Estimated by a model fitted to DFT

{"formula": "trigonal Ge2Sb2Te5(0001)/hexagonal CdSe(0001)A", "xc": "surrogate r2SCAN+rVV10", "work of separation [J m⁻²]": 0.26}
{"formula": "hexagonal PbI2(0001) [4H polytype]/ε-GaSe(0001)", "xc": "surrogate r2SCAN+rVV10", "work of separation [J m⁻²]": 0.19}
{"formula": "Pt3Sn(111) on V-ended V2AlC(0001) (211 MAX structure)", "xc": "surrogate r2SCAN+rVV10", "remark": "this method has passed no lab check, and failed one on pairs that react", "work of separation [J m⁻²]": 4.92}
{"formula": "fcc Ag(100)/hexagonal MgB2(10-11)", "xc": "surrogate r2SCAN+rVV10", "work of separation [J m⁻²]": 1.98}
{"formula": "hexagonal Zr3Al3C5(0001)/fcc Rh(111)", "xc": "surrogate r2SCAN+rVV10", "work of separation [J m⁻²]": 4.47}
{"formula": "P63mc MoN(11-20) on P63/mmc Re(10-11)", "xc": "surrogate r2SCAN+rVV10", "work of separation [J m⁻²]": 5.12}
{"formula": "hexagonal NbSe2(0001)/hexagonal Be(0001)", "xc": "surrogate r2SCAN+rVV10", "work of separation [J m⁻²]": 0.66}
{"formula": "cubic Si(100)/fergusonite GdNbO4(010)", "xc": "surrogate r2SCAN+rVV10", "work of separation [J m⁻²]": 1.11}
{"formula": "cubic BaZrO3(100)/orthorhombic Ba3P4(110)", "xc": "surrogate r2SCAN+rVV10", "work of separation [J m⁻²]": 1.03}
{"formula": "cubic Mo3Ge(111)/tetragonal MgSiAs2(100)", "xc": "surrogate r2SCAN+rVV10", "remark": "this method failed a lab check: work of separation", "work of separation [J m⁻²]": 3.15}
{"formula": "cubic TiRu(100)/B27-TiB(101)", "xc": "surrogate r2SCAN+rVV10", "work of separation [J m⁻²]": 5.22}
{"formula": "α-Pt2Si(112)/orthorhombic La2TiO5(001)", "xc": "surrogate r2SCAN+rVV10", "remark": "this method failed a lab check: work of separation", "work of separation [J m⁻²]": 1.18}
{"formula": "hexagonal WC(11-20)/orthorhombic PdSi(011)", "xc": "surrogate r2SCAN+rVV10", "work of separation [J m⁻²]": 3.04}
{"formula": "tetragonal TiAl(101)/B2 TbMg(100)", "xc": "surrogate r2SCAN+rVV10", "work of separation [J m⁻²]": 2.56}
{"formula": "C15 YPt2(100)/cubic Ge(110)", "xc": "surrogate r2SCAN+rVV10", "remark": "this method failed a lab check: work of separation", "work of separation [J m⁻²]": 2.61}
{"formula": "cubic PdCu3(110)/cubic ScAuSn(110)", "xc": "surrogate r2SCAN+rVV10", "remark": "this method failed a lab check: work of separation", "work of separation [J m⁻²]": 3.06}
{"formula": "CsCl-type TbZn(100)/cubic ScS(100)", "xc": "surrogate r2SCAN+rVV10", "work of separation [J m⁻²]": 2.13}
{"formula": "hexagonal Ba4Ta2O9(0001)/hexagonal MoS2(0001)", "xc": "surrogate r2SCAN+rVV10", "work of separation [J m⁻²]": 0.25}
{"formula": "body-centered tetragonal In(101)/orthorhombic YGe(001)", "xc": "surrogate r2SCAN+rVV10", "work of separation [J m⁻²]": 1.35}
{"formula": "Pnma FeB(001) on Pm-3m KMgF3(110)", "xc": "surrogate r2SCAN+rVV10", "remark": "this method failed a lab check: work of separation", "work of separation [J m⁻²]": 0.64}
{"formula": "Fm-3m CeO2(111) on C2/m As2Te3(100)", "xc": "surrogate r2SCAN+rVV10", "work of separation [J m⁻²]": 0.25}
{"formula": "hexagonal Ho(0001)/cubic CoGa(110)", "xc": "surrogate r2SCAN+rVV10", "work of separation [J m⁻²]": 3.29}
{"formula": "tetragonal Ba2CaWO6(101)/hexagonal AlN(0001)A", "xc": "surrogate r2SCAN+rVV10", "work of separation [J m⁻²]": 2.41}
{"formula": "trirutile MgSb2O6(001)/cubic ScAuSn(100)", "xc": "surrogate r2SCAN+rVV10", "work of separation [J m⁻²]": 3.6}